These notes report only estimates from a machine-learned model of what the named methods would give, not calculations or measurements. Some random noise has been added.

In the ML-estimated r2SCAN description of a single Cr interstitial at an interface site in the PdIn/Ge(001) stack (remark: an idealized interface), the minimum segregation energy (interface minus semiconductor interior, at the most favourable site) is about -2.0 eV.
What does ML-estimated r2SCAN give for the bulk-to-interface segregation energy of the Pd interstitial at the buried interface of TiAl2 (relaxed from COD 1528043)-covered Si(001) (remark: an idealized interface)? -1.73 eV.
[ML-estimated r2SCAN] The interfacial segregation energy (energy at the preferred interface site, taking the semiconductor interior as zero) for the Zr3Au/Si(110) heterointerface hosting interstitial vanadium (remark: an idealized interface) is -2.0 eV.
This section concerns Hf at an interstitial site at the interface of GdSi2 on Ge(001) (remark: an idealized interface), whose bulk-to-interface transfer energy (dopant energy at the best interface site minus that in the semiconductor) in ML-estimated r2SCAN is -2.60 eV.
Density functional theory with ML-estimated r2SCAN puts the energy of segregation (dopant at the optimal interface site minus dopant in the semiconductor) for substitutional Zn at the buried interface of NiGe-covered Ge(001) (remark: an idealized interface) at -0.88 eV.
We report the ML-estimated r2SCAN segregation energy (final minus initial energy as the dopant leaves the semiconductor interior for the best interface site) for a substitutional Te atom at the interface of SiGe(001) with an overlayer of Cr (remark: an idealized interface) as -2.2 eV.
Result for substitutional Sn placed at the Er5Si3-on-Ge(001) interface (remark: an idealized interface), ML-estimated r2SCAN level, segregation energy (final minus initial energy as the dopant leaves the semiconductor interior for the best interface site): -0.2 eV.
For the dopant segregation energy of the S-on-Si substitution where Zr3In (relaxed from COD 1539279) meets Si(001) (remark: an idealized interface), ML-estimated r2SCAN yields -3.40 eV.
